Output of a DFT surrogate for known or invented materials (not first-principles results).

junction between La0.5Bi0.5Al0.75Sc0.25O3 and KNbO3, coherently strained to (001)-oriented SrTiO3 by an ML model of a dielectric-dependent hybrid + SOC (remark: this method failed a lab check) => conduction band offset of KNbO3 with respect to La0.5Bi0.5Al0.75Sc0.25O3 -1.73 eV
junction between β-Al0.5In0.5GaO3 and β-Al0.5Ga1.5O3, coherently strained to (001)-oriented β-AlGaO3 by an ML model of a dielectric-dependent hybrid + SOC (remark: this method failed a lab check) => conduction band offset of β-Al0.5Ga1.5O3 with respect to β-Al0.5In0.5GaO3 0.56 eV
junction between β-AlIn0.25Ga0.75O3 and β-Al1.5Ga0.5O3, coherently strained to (−201)-oriented β-Al2O3 by an ML model of a dielectric-dependent hybrid + SOC (remark: this method failed a lab check) => conduction band offset of β-Al1.5Ga0.5O3 with respect to β-AlIn0.25Ga0.75O3 0.73 eV
junction between NaTa0.25Sb0.75O3 and KTa0.75Nb0.25O3, coherently strained to (001)-oriented SrTiO3 by an ML model of a dielectric-dependent hybrid + SOC (remark: this method failed a lab check) => conduction band offset of KTa0.75Nb0.25O3 with respect to NaTa0.25Sb0.75O3 -0.30 eV